Estimated by a model fitted to DFT

Compound; Space group; Case; Functional; Result
α-Al2O3; R-3c; Be at an interstitial site with Ti substituting for Al as its nearest neighbour; ML-predicted HSE06; reaction energy gain for Ti_Al(-1) + Be_i(+2) → Ti_Al–Be_i(+1) 2.15 eV
HfZrO4; Pc; nearest-neighbour pair of substitutional As on the Zr site and P occupying one O site, an ordered alloy; ML-estimated HSE06; neutral binding energy 3.22 eV
polar orthorhombic HfO2; -; single Mo atom replacing Hf and Si on the Hf sublattice on neighbouring sites; surrogate HSE06; binding energy (positive if they attract) (Mo_Hf(+2) + Si_Hf(0) → Mo_Hf–Si_Hf(+2)) 0.68 eV
4H-SiC; -; F on C's site next to F on C's site; ML-predicted HSE06; binding energy (positive if they attract) (F_C(-1) + F_C(0) → F_C–F_C(-1)) 2.27 eV